{"compound": "monoclinic Sc₂Ti₂C₃", "space_group": "C2/c, No. 15", "system": "(110) surface", "method": "ML-r²SCAN", "surface energy γ [J/m²]": 2.04}
{"compound": "amorphous B₃₀.₇W₅.₈O₆₃.₅", "method": "ML-r²SCAN with HSE06's shift", "remark": "a learned potential made the glass; this method failed a lab check", "estimated optical band gap E_g from the Tauc plot [eV]": 4.79}
{"compound": "amorphous tantalum-nitrogen (81 at.% Ta and 19 at.% N)", "method": "ML-r²SCAN", "remark": "a learned potential made the glass", "gravimetric density [g/cc]": 15.43}
{"compound": "MoAl₅ contact on Si(001)", "method": "ML-r²SCAN", "interfacial energy γ [J/m²]": 1.17}
{"compound": "Zn8Al7CAs16", "space_group": "I-4", "method": "ML-HSEsol", "estimated VBM–CBM gap [eV]": 0.00}
{"compound": "tetragonal Pt₂HfY₂", "space_group": "P4/mbm, No. 127", "system": "(310) surface", "method": "ML-r²SCAN+rVV10", "WF [eV]": 3.54}
{"compound": "monoclinic Ga₄CdS₇", "space_group": "C2, No. 5", "system": "O substitutional on S, under the most favorable growth conditions for the defect", "method": "ML-r²SCAN+rVV10 with HSE06 band edges", "remark": "further charges may be stable", "midgap formation energy [eV]": 0.46}
{"compound": "amorphous gallium-arsenic-sulfur (26 at.% Ga, 7 at.% As and 67 at.% S)", "method": "an ML model of a learned potential", "specific mass [g/cc]": 2.92}